Neural-network predictions.

Crystal, Symmetry, Case, Method, Result
Th6Ga5Au7 intermetallic, No. 59, -, ML-DFT-r2SCAN, interband part of Im ε(ω) at a photon energy of 0.75 eV 45.2
Zr2VPt9 intermetallic, No. 123, -, ML-DFT-r2SCAN, interband part of Im ε(ω) at a photon energy of 2 eV 34.3
SrYb2Sb6O13, Cmm2, -, ML-DFT-r2SCAN, predicted bandgap volume deformation potential αV -0.84 eV
Ba6Mg2PdAu18 intermetallic, No. 8, -, ML-DFT-r2SCAN, ε1 at 633 nm -3.8
chromium uranium nitride Cr3U2N, No. 12, -, ML-DFT-r2SCAN, magnetic moment per atom 0.001 μB/atom
lead strontium cobalt oxide PbSr3Co4O12, No. 1, -, ML-r²SCAN+U, largest on-site spin moment (sphere-integrated) 1.59 μ_B
LaYAuAg intermetallic, No. 12, -, ML-DFT-r2SCAN, bulk resistivity × electron mean free path 22.4 ×10⁻¹⁶ Ω m²
rubidium thallium iodide Rb5TlI6, No. 12, -, ML-r²SCAN+rVV10 shifted to the HSE06 gap, Abbe value 22.1
Cs2SiTeSe2, No. 2, -, ML-HSE06+D3, average volume per atom 37.1 Å³/atom
Cu2SrGeSe2S2, C2, -, ML-DFT-r2SCAN, Fröhlich polaron coupling constant for holes 1.04
Na14SbBr3N12O7, No. 2, -, ML-r²SCAN+rVV10, cohesive energy of the solid 3.59 eV atom⁻¹
As4SnSb3, No. 25, -, ML-DFT-r2SCAN, unscreened intraband plasma energy 5.35 eV
Sb3O4F, P21/c, -, ML-DFT-r2SCAN, E_ZPE 55.0 meV per atom
Gd2Ti2Sc intermetallic, No. 15, -, ML-DFT-r2SCAN, negative of the ratio of the real to the imaginary part of the permittivity at 633 nm 0.06
HfAg2Zn10 intermetallic, No. 69, -, ML-DFT-r2SCAN, ρ0λ along the best axis 12.2 ×10⁻¹⁶ Ω m²
interface of GaSb with In0.875Ga0.125As0.8125P0.1875 on a (001) InP substrate, -, -, ML-HSE06 + SOC, predicted bandgap of GaSb 0.65 eV
LiBSe3, Pnma, -, ML-DFT-r2SCAN, hole eff. mass (c direction) 1.11 m0
Ag6Na9Rb2CsP6, No. 166, -, ML-r²SCAN + SOC, energy separation of the spin-split valence bands 0.00 meV
Ir2WGa intermetallic, No. 123, -, ML-DFT-r2SCAN, "ħω_p,min 5.65 eV"
Al7Zn4InTe8S8, P-1, at 300 K, ML-r²SCAN+rVV10, phononic part of the thermal conductivity 3.8 W/m·K
Mg4Ir3Pd intermetallic, No. 139, -, ML-DFT-r2SCAN, average interband contribution to Im(ε) in the 800–2500 nm range 22.5
ZrSbIrIn, F-43m, -, ML-DFT-r2SCAN, interband part of Im ε(ω) at a photon energy of 1.5 eV 13.8
PbB2O3F2, No. 157, 300 K, ML-r²SCAN+rVV10, median group speed of heat-conducting phonon modes 2.74 km s⁻¹
AsF5, C2/c, -, ML-r²SCAN+rVV10 shifted to the HSE06 gap, static electronic birefringence 0.0218
NdSbSe, No. 62, -, ML-DFT-r2SCAN, ε1 at 633 nm 3.4
Cu2Al8Ti2TaCa2, No. 63, -, ML-DFT-r2SCAN, interband part of Im ε(ω) at a photon energy of 1 eV 35.9
Ca6PdIr5 intermetallic, No. 65, -, ML-DFT-r2SCAN, worst-axis resistivity scaling figure of merit ρ0 × λ 15.4 ×10⁻¹⁶ Ω m²
barium gallium nitride Ba4Ga4N, No. 139, -, ML-DFT-r2SCAN, minimum unscreened plasma energy over polarizations 1.54 eV
LiAlF6, R-3, -, ML-r²SCAN+U, predicted Eg^dir 3.23 eV
scandium vanadium phosphide Sc5VP4, No. 2, -, ML-DFT-r2SCAN, absolute spin polarisation at the Fermi level 0.4 %
CaMgRu2Ga4 intermetallic, No. 6, -, ML-DFT-r2SCAN, g(EF) 0.438 per eV per atom
indium copper chloride In2CuCl3, No. 62, -, ML-r²SCAN+rVV10, "κL,min 0.360 W/m·K"